Calculated results with some random noise added

- monoclinic HfO2, Mg-on-Hf substitution and one Si atom in place of a host Hf atom side by side: approximate HSE06 (remark: the host may rearrange around Mg_Hf–Si_Hf(0)) E_B (neutral) 0.9 eV